Estimated by a model fitted to DFT

Calculations on an orthorhombic CrB(111)/cubic ThN(111) stack with ML-estimated r2SCAN+rVV10 yield a work of separation of 3.9 J m-2.